Calculated results with some random noise added

Q: What does approximate hybrid DFT (HSE06) give for La on Hf's site next to Nb on Hf's site in monoclinic HfO2 in P21/c?
A: The binding energy of the complex (neutral pair from neutral constituents, isolated defects minus complex) is 3.23 eV.

Task: estimate the approximate hybrid DFT (HSE06) result for the complex formed by a P-on-Si substitution and a Si vacancy in 4H-SiC (remark: P_Si–v_Si can rearrange into a lower defect; v_Si can rearrange into a lower defect).
Answer: binding energy of the complex (neutral pair from neutral constituents, isolated defects minus complex) 2.79 eV

Task: estimate the approximate hybrid DFT (HSE06) result for Li on Al's site next to S on N's site in wurtzite AlN in P63mc.
Answer: binding energy of the complex ($\mathrm{Li_{Al}}$′′ + $\mathrm{S_{N}}^{•}$ → ($\mathrm{Li_{Al}}$-$\mathrm{S_{N}}$)′, isolated defects minus complex) 2.04 eV

Q: What does approximate hybrid DFT (HSE06) give for the complex formed by a substitutional Au impurity and a Na interstitial defect in Si?
A: The binding energy of the complex ($\mathrm{Au_{Si}}$′ + $\mathrm{Na_{i}}^{•}$ + e⁻ → ($\mathrm{Au_{Si}}$-$\mathrm{Na_{i}}$)′, isolated defects minus complex) is 0.98 eV.

Task: estimate the approximate hybrid DFT (HSE06) result for the complex formed by a S-on-N substitution and a N interstitial in GaN.
Answer: binding energy of the complex (n-type limit, E$_{F}$ = E$_{c}$, isolated defects minus complex) 0.45 eV

Task: estimate the approximate hybrid DFT (HSE06) result for the complex formed by a Hf-on-Si substitution and a Zr-on-Si substitution in α-quartz SiO$_{2}$ in P3$_{2}$21, No. 154.
Answer: binding energy of the complex ($\mathrm{Hf_{Si}}^{×}$ + $\mathrm{Zr_{Si}}^{×}$ + h⁺ → ($\mathrm{Hf_{Si}}$-$\mathrm{Zr_{Si}}$)$^{•}$, isolated defects minus complex) 0.28 eV

Q: What does approximate hybrid DFT (HSE06) give for Al on Zr's site next to Sc on Zr's site in monoclinic ZrO2 in P21/c (remark: the host may rearrange around Al_Zr–Sc_Zr(0))?
A: The binding energy of the complex (neutral pair from neutral constituents, isolated defects minus complex) is 1.01 eV.